# Output of a DFT surrogate for materials that may not exist (not calculations)

Within ML-HSE06 hybrid DFT, AlCs5S4 (P21/m, No. 11) is found to have an electronic permittivity of 3.38.
Within ML-r2SCAN meta-GGA, Sc2AlZn2AuO8 (R3m) is found to have an electronic permittivity of 4.98.
Within ML-r2SCAN meta-GGA, ordered ZnTe0.75Se0.25 (P-43m, No. 215) is found to have an electronic permittivity by r2SCAN of 7.45.
ordered Cd0.5Zn0.5P2 (C2221, No. 20) was studied in ML-r2SCAN and r2SCAN+rVV10, where its electronic permittivity equals 9.9.
Within ML-HSE06 hybrid DFT, NaLaO2 (Cmcm) is found to have an electronic permittivity of 3.38.
Within ML-r2SCAN and r2SCAN+rVV10, LiMgP (P-43m) is found to have an electronic permittivity of 6.47.
As2O8Ra3 (Cmce, No. 64) was studied in ML-r2SCAN meta-GGA, where its electronic permittivity equals 3.15.
F8LaSrY (P4/mmm, No. 123) was studied in ML-r2SCAN meta-GGA, where its electronic permittivity by r2SCAN equals 2.40.
cesium tetrachlorogallate (Pnma, No. 62) was studied in ML-r2SCAN meta-GGA, where its electronic permittivity by r2SCAN equals 2.51.
GaF3 (R-3c) was studied in ML-PBEsol+U, where its electronic permittivity equals 2.30.
Within ML-r2SCAN meta-GGA, AsRhS (P213, No. 198) is found to have an electronic permittivity of 16.9.
Within ML-B3LYP, ordered Ga0.5Al0.5P (P-4m2, No. 115) is found to have an electronic permittivity of 8.1.
CaCu2La2NiO7 (P1, No. 1) was studied in ML-r2SCAN and HSE06, where its electronic permittivity equals 4.98.
BaHPZn (Pca21, No. 29) was studied in ML-r2SCAN meta-GGA, where its electronic permittivity by r2SCAN equals 7.61.
Within ML-PBE0, CaCdO6Zr2 (Pm-3m, No. 221) is found to have an electronic permittivity of 4.21.
ClH2HoO2 (P21/m, No. 11) was studied in ML-r2SCAN meta-GGA, where its electronic permittivity by r2SCAN equals 3.33.
Within ML-r2SCAN meta-GGA, OSiTe3Zr (Cmmm, No. 65) is found to have an electronic permittivity of 9.9.
Within ML-HSE06 hybrid DFT, BaH3N3NaO6P3 (C2/m, No. 12) is found to have an electronic permittivity of 2.64.
CaSe6Sr5 (C2/m, No. 12) was studied in ML-r2SCAN and r2SCAN+rVV10, where its electronic permittivity equals 4.80.
Within ML-r2SCAN and PBEsol+U, Hg2As3P (C2) is found to have an electronic permittivity of 17.0.
Mg2O12Si5 (Pmma, No. 51) was studied in ML-r2SCAN meta-GGA, where its electronic permittivity equals 2.26.
CsRbSe (R-3m, No. 166) was studied in ML-r2SCAN and r2SCAN+rVV10, where its electronic permittivity equals 3.44.
Within ML-r2SCAN meta-GGA, Li4MgO8Pb (Pm, No. 6) is found to have an electronic permittivity of 3.73.
Within ML-r2SCAN meta-GGA, Lu2SSe2 (C222, No. 21) is found to have an electronic permittivity of 6.56.